| Crystal | Space group | Functional | Remark | Result |
|---|---|---|---|---|
| amorphous AlBSiZrOx (Al:B:Si:Zr = 41:39:18:2) | - | ML-r2SCAN with HSE06's shift | a learned potential made the glass; this method failed a lab check | predicted E_g (Tauc) 6.3 eV |
| InAlAs2(001) with a Hf2Si overlayer | - | ML-r2SCAN meta-GGA | - | specific interface energy γ_i 0.5 J m-2 |
| TiSb2(112) [I4/mcm] on In2Si2O7(010) [C2/m] | - | ML-r2SCAN+rVV10 with HSE06 band edges | this method failed a lab check | E_c − E_F at the interface 0.9 eV |
| Ir3S | R-3m, #166 | ML-r2SCAN meta-GGA | - | G 99 GPa |